Estimated by a model fitted to DFT

We ran ML-HSE06 on one Be atom in place of a host Al atom as a nearest neighbour of the Sn_Al substitutional defect in α-Al2O3 (remark: shallow levels aren't counted) and found that its transition level above valence band (+2/+1) is 0.48 eV. We ran surrogate HSE06 on K on the W site paired with Re replacing a W atom in bulk 2H-WS2 (remark: shallow levels aren't counted) and found that its -1/-2 level relative to the VBM is 0.71 eV. We ran ML-predicted HSE06 on substitutional Cl on the O sublattice beside Ba substituting for Zr in monoclinic ZrO2 (P21/c) (remark: shallow levels aren't counted) and found that its location of ε(+1/-1) above the valence band edge is 1.47 eV. We ran ML-HSE06 on Fe at a Ga site paired with Fe substituting for Ga in zinc-blende GaAs (remark: shallow levels aren't counted) and found that its 0/-1 ionization level above the VBM is 0.6 eV. When the C_O-F_O complex in cubic Y2O3 (Ia-3) is calculated with ML-estimated HSE06 (remark: shallow levels aren't counted), the ε(+3/+2) referenced to the valence band edge is 2.66 eV. When the nearest-neighbour configuration of an extra Cl atom between lattice sites and one Ge atom in place of a host Ga atom in wurtzite GaN (P63mc) is calculated with surrogate HSE06 (remark: shallow levels aren't counted), the ε(+1/0) above the valence band maximum is 2.05 eV. When C at an interstitial site directly beside an extra Fe atom between lattice sites in diamond cubic Si (Fd-3m) is calculated with estimated HSE06 (remark: shallow levels aren't counted), the position of the 0/-1 level above the VBM is 1.04 eV. When a nearest-neighbor pair of S at an As site and substitutional K on the Ga sublattice in CuAu-I ordered InGaAs2 (P-4m2) (an ordered alloy) is calculated with ML-estimated HSE06 (remark: shallow levels aren't counted), the ε(+1/0) above the valence band maximum is 0.05 eV. When the nearest-neighbour pair of substitutional Sr on the Si site and Cu at an interstitial site in α-quartz SiO2 is calculated with ML-predicted HSE06 (remark: shallow levels aren't counted), the position of the -1/-3 level above the VBM is 7.44 eV. When a vacancy of B next to interstitial Li in h-BN (P63/mmc) is calculated with ML-estimated HSE06 (remark: shallow levels aren't counted), the location of ε(-1/-2) above the valence band edge is 3.44 eV. We ran ML-estimated HSE06 on substitutional Si on the O site with a single Be atom replacing Sc as its nearest neighbour in bixbyite Sc2O3 (remark: shallow levels aren't counted) and found that its energy of the -1/-2 transition above the valence band top is 4.2 eV. When a nearest-neighbor pair of a H_i interstitial and Zr on the Zn site in sphalerite ZnTe is calculated with ML-predicted HSE06 (remark: shallow levels aren't counted), the +1/-1 level, VBM-referenced is 1.72 eV.